Estimated by a model fitted to DFT

| compound | space group | system | method | remark | result |
|---|---|---|---|---|---|
| In0.5Ga0.5As, with In and Ga in alternate (001) planes (the real alloy is mostly random) | - | Cu on Ga's site next to a vacancy of In | surrogate HSE06 | - | binding energy (positive if they attract) (Cu_Ga(0) + v_In(-1) → Cu_Ga–v_In(-1)) 0.67 eV |
| alpha-quartz SiO2 | P3221 | nearest-neighbour configuration of S occupying one O site and the Y-on-Si substitution | ML-predicted HSE06 | shallow levels aren't counted | ε(+4/+3) above the valence band maximum 0.33 eV |